Estimates from a network trained on simulations for possibly hypothetical materials (not simulated directly)

Calculations on amorphous Se-Ge-As-Ga (12 at.% Ge, 9 at.% As and 7 at.% Ga, balance Se) with ML-r2SCAN+D3 (remark: a learned potential made the glass) yield an estimated gap without tail states of 1.60 eV. Calculations on amorphous AlGeTaON (20 at.% Al, 10 at.% Ge, 7 at.% Ta, 54.2 at.% O and 8.8 at.% N) with ML-DFT (r2SCAN) (remark: a learned potential made the glass) yield an estimated gap with tail states of 3.22 eV. With ML-hybrid DFT (HSE06), we obtain for amorphous Te-Sb-Ge-As (29 at.% Sb, 16 at.% Ge and 13 at.% As, balance Te) (remark: a learned potential made the glass) an estimated gap without tail states of 1.23 eV. Calculations on amorphous magnesium aluminum silicon oxide (Mg$_{0.39}$Al$_{0.37}$Si$_{0.24}$O$_{1.425}$) with ML-DFT (r2SCAN) (remark: a learned potential made the glass) yield an estimated gap with tail states of 4.04 eV. Calculations on amorphous Si69Al16Ta15 oxynitride with 20% N with ML-DFT (r2SCAN) (remark: a learned potential made the glass) yield an estimated gap with tail states of 2.81 eV. Calculations on amorphous Se-Si-As (39 at.% Si and 19 at.% As, balance Se) with ML-r2SCAN+D3 (remark: a learned potential made the glass) yield an estimated gap without tail states of 1.92 eV. With ML-DFT (r2SCAN), we obtain for amorphous aluminum lanthanum titanium oxide (Al$_{0.54}$La$_{0.37}$Ti$_{0.09}$O$_{1.545}$) (remark: a learned potential made the glass) an estimated gap with tail states of 3.66 eV. Calculations on amorphous SiSrLaON (29.4 at.% Si, 7.7 at.% Sr, 3.2 at.% La, 36.4 at.% O and 23.3 at.% N) with ML-hybrid DFT (HSE06) (remark: a learned potential made the glass) yield an estimated gap with tail states of 4.29 eV. Calculations on amorphous Sb47Ga9Se44 with ML-hybrid DFT (HSE06) (remark: a learned potential made the glass) yield an estimated gap without tail states of 1.52 eV. Calculations on amorphous GaTiYON (18.2 at.% Ga, 16.1 at.% Ti, 6.1 at.% Y, 41.8 at.% O and 17.9 at.% N) with ML-hybrid DFT (HSE06) (remark: a learned potential made the glass) yield an estimated gap with tail states of 3.33 eV. Calculations on amorphous silicon yttrium scandium lanthanum oxide (Si$_{0.47}$Y$_{0.22}$Sc$_{0.21}$La$_{0.1}$O$_{1.735}$) with ML-DFT (r2SCAN) (remark: a learned potential made the glass) yield an estimated gap with tail states of 4.48 eV. With ML-DFT (r2SCAN), we obtain for amorphous SiTaAlON (31.8 at.% Si, 3.7 at.% Ta, 1.1 at.% Al, 41.9 at.% O and 21.6 at.% N) (remark: a learned potential made the glass) an estimated gap with tail states of 2.52 eV. With ML-hybrid DFT (HSE06), we obtain for amorphous Si19Ga22S59 (remark: a learned potential made the glass) an estimated gap without tail states of 3.10 eV. With ML-DFT (r2SCAN), we obtain for amorphous silicon lanthanum strontium oxide (Si$_{0.68}$La$_{0.27}$Sr$_{0.05}$O$_{1.815}$) (remark: a learned potential made the glass) an estimated gap with tail states of 4.52 eV. Calculations on amorphous Ga17S83 with ML-r2SCAN+D3 (remark: a learned potential made the glass) yield an estimated gap without tail states of 1.69 eV. Calculations on amorphous S-Ga-As (9 at.% Ga and 6 at.% As, balance S) with ML-r2SCAN+D3 (remark: a learned potential made the glass) yield an estimated gap without tail states of 1.90 eV.